All values below are estimates from a machine-learned model of what the named method would give, not calculations or measurements. Some random noise has been added.

Evaluating the complex binding energy for neutral defects (> 0 is attractive) for the (Te_O + P_O) complex in tetragonal GeO2 with estimated HSE gives 1.01 eV.
Based on estimated HSE, the pairing energy for neutral pair from neutral constituents (positive = bound) for Mn on Ga's site next to interstitial F in wurtzite GaN (P63mc) is estimated at 1.5 eV.
Estimated HSE predicts the binding energy (positive if they attract) (between neutral defects) for the Mn-Se pair (MnGa–SeSb) in gallium antimonide to be 0.94 eV.
The estimated HSE number for the Eb (neutral pair from neutral constituents, energy cost of separating the pair) of the Li_Zr-Zn_i associate in HZO (Pc, alloy in an ordered configuration) is about 6.9 eV.
Q: What is the estimated HSE Eb for neutral defects (positive means attraction) for the H–Cu complex (H(As)–Cu(Ga)) in zinc-blende gallium monoarsenide? A: 1.32 eV.
For the Cu–Pd complex (Cu_i–Pd_i) in cuprite dicopper oxide, the binding energy (positive if they attract) (between neutral defects) at the estimated HSE level of theory is 1.13 eV.
Applied to the W vacancy paired with Pd on the W sublattice at nearest-neighbour distance in 1L-WS2, estimated HSE gives the pair dissociation energy (energy needed to split the neutral pair into isolated neutral defects) as about 0.9 eV.
Going by estimated HSE, the E$_{bind}$ (neutral pair from neutral constituents, positive if bound) for F on P's site next to N on P's site in zinc-blende InP (F-43m) should be 0.8 eV.
Estimated HSE binding energy for an extra Mn atom on the monolayer directly beside the V_Te defect in 1L-MoTe2 (remark: all defects neutral): about 0.8 eV.
Note that the estimated HSE pair binding energy for the 1NN complex of the Hf adatom with the Ge_Mo substitutional defect in 1L-MoSe2 (remark: all defects neutral) is about 2.85 eV.
Entry for C at the N position adjacent to the Cr interstitial in h-boron nitride (P6₃/mmc): estimated HSE binding energy (positive if they attract) (between neutral defects) = 4.05 eV.
What does estimated HSE give for the binding energy (positive if they attract) (between neutral defects) of a pair made of the Sb vacancy and the Ta interstitial in zinc-blende gallium antimonide? about 2.53 eV.
Modelling the vacancy-Te pair (V(Ca)–Te(F)) in cubic CaF2 with estimated HSE, one finds that the pairing energy (neutral pair from neutral constituents, > 0 is attractive) is 5.9 eV.
Q: What is the estimated HSE association energy (energy released on pairing, with all species neutral) for an extra Zr atom on the monolayer immediately neighbouring Au occupying one Mo site in 1L-MoS2? A: 5.50 eV.
In this work, the pair binding energy (neutral defects, positive if bound) for Ga on Sn's site next to interstitial Li in alpha-SnO (P4/nmm) at the estimated HSE level is 1.3 eV.
